Machine-learning estimates, not calculations

Within estimated hybrid DFT (HSE06), a Nb atom occupying a W lattice site neighboring Cu at an interstitial site (Nb_W–Cu_i) in 2H-WS2 is found to have a binding energy (positive if they attract) (Fermi level at the valence band's top) of 0.64 eV.

Within ML-estimated DFT (r2SCAN), vacancy-assisted diffusion of substitutional As on P sites in zincblende GaP (No. 216) (charge state -1) is found to have a migration barrier of 2.73 eV.

Diffusion of interstitial Ag in polar orthorhombic HfO2 (No. 29) (charge state +2) was studied in ML-DFT (r2SCAN), where its migration barrier equals 1.78 eV.

Diffusion of interstitial He in fcc Rh (No. 225) was studied in surrogate DFT (r2SCAN), where its migration barrier equals 0.4 eV.

A Mg atom occupying a Zr lattice site neighboring H at an interstitial site (Mg_Zr–H_i) in ordered Hf0.5Zr0.5O2 (No. 7) (ordered alloy phase) was studied in surrogate hybrid DFT (HSE06), where its binding energy (positive if they attract) (between neutral defects) equals 4.73 eV.

Co migration by the interstitial mechanism in ZnSe (F-43m) (zinc-blende, charge -1) was studied in ML-hybrid DFT (HSE06), where its migration barrier equals 0.66 eV.

Within ML-predicted hybrid DFT (HSE06), a Zn atom occupying a Ce lattice site neighboring vanadium at an interstitial site in ceria (CeO2) (No. 225) (remark: shallow levels aren't counted) is found to have a transition level below conduction band (+2/+1) of 2.02 eV.

The Ga vacancy neighboring a native O interstitial (V_Ga–O_i) in beta-Ga2O3 (No. 12) was studied in surrogate hybrid DFT (HSE06) (remark: shallow levels aren't counted), where its transition level above valence band (-2/-3) equals 2.91 eV.

A B atom occupying an Al lattice site neighboring Na at an interstitial site (B_Al–Na_i) in sapphire (Al2O3) was studied in ML-hybrid DFT (HSE06), where its binding energy (positive if they attract) (B_Al(+1) + Na_i(+1) → B_Al–Na_i(+2)) equals 0.25 eV.

Within ML-hybrid DFT (HSE06), a Mg substitutional neighboring an O substitutional (Mg_Ge–O_Ge) in diamond-cubic Ge (remark: shallow levels aren't counted) is found to have a transition level above valence band (-1/-2) of 0.71 eV.

Within ML-estimated hybrid DFT (HSE06), K at an interstitial site neighboring Na at an interstitial site (K_i–Na_i) in beta-Si3N4 (No. 176) is found to have a binding energy (positive if they attract) (Fermi level at the valence band's top) of -0.43 eV.

Diffusion of interstitial Cr in zincblende InP (No. 216) (charge state +2) was studied in surrogate DFT (r2SCAN), where its migration barrier equals 1.03 eV.